Estimates, from a fitted model

# ML-estimated room-temperature thermal conductivity [W/(m K)]; ML-estimated melting point [kelvins]; ML-estimated Young's modulus [GPa]; ML-estimated Debye temperature [K]
Ag3As7Sn: 1.0 844 72 227
AsCo4La4 [Pbam]: 1.4 1139 55 201
BaGe2Se5: 0.8 1045 36 184
CsSZn: 1.0 1027 31 174
Ba0.6Sr0.4SnO3: 3.7 2047 230 514
CuCo0.2Ba1.8S4: 0.9 1263 56 237
Ba6OSe5: 1.9 1877 56 192
Ag6Ba6S11Sn: 0.56 1377 52 217
CoIrNb: 16 1927 340 384
CrSiS3: 2.8 1261 61 337
Sb1.78Bi0.22Se3: 0.72 875 38 175
Y1.98Zn0.02O3 [Ia-3]: 11 2646 180 487
BiCrNb: 5.4 1511 110 242
Sc1.35Tm0.65Si2O7: 5.5 2033 200 611
O7Pd2Y2: 5.9 1943 240 503
CaCs4F14Tc2: 0.9 932 33 216
Ag2SiS3 [Cc]: 0.27 1026 43 219
BiCsTe2: 0.57 1031 37 145
GdCo4P12: 8 1579 260 584
Cd5Ga2Te8 [F-43m]: 1.9 1134 41 168
AlFe2O: 13 1701 220 489
CuGa2S4: 3.1 1234 71 306
Ag6.8Cu1.2SnS6: 0.27 1076 39 179
CaSrTe5Yb2: 0.9 1546 52 175
Cs12SiBr8O4: 0.44 798 17 118
YbMg2Sb1.9As0.1: 2.5 1431 69 243
CaFe4P12 [Im-3]: 9 1507 260 682
Ba0.4Pt0.6Se: 1.3 1398 35 148
Cd5O12Tm3 [Ia-3d]: 3.0 1698 130 346
As4Cd2CeGe2Sb: 1.3 1059 69 226
F8InLuNa2: 2.0 1161 68 327
Mo2O30Rb3W6Y3: 2.2 1426 90 306